Estimates, from a fitted model

compound | ML-estimated thermal conductivity [W/(m K)]
NaGd0.9Nd0.1SiS4: 1.18
LiY0.09Lu0.91F4: 4.09
P7 Tb2 Zn12: 2.51
Co1 Mg2 O3: 9.1
Cd1.89Co0.03O0.9B0.18: 1.38
Al2 Rh1: 43.8
Er1 O6 P1 Sr2 (P21/c, #14): 2.32
H11 O23 P3 Tb2 Y6: 1.60
As1 Cd1 P1 Sn1: 4.52
Ag1 Sc1 Se2: 1.08
Sr2SeO5: 1.68
Ce3 Ho1 O6: 2.97
Au2 Ba9 Mo2 O16: 0.98
Ag8 Rb1 Se7 V1: 0.217
Co4 O7 Sr1: 4.22
Li1 Ta1 Te3 (R3c, #161): 0.93
Cu1 Eu1 O1 Se1: 2.04
LaPSe2O: 1.67
Fe2 Hg1 Mg1 Te4: 1.37
NdHSeO5: 1.67
Zr0.88Ti0.12CoSb: 11.5
Gd1 Li1 O8 W2: 3.03
Nb1 O4 Tm1: 2.90
Ge0.9Sb0.1 (Fd-3m, #227): 5.4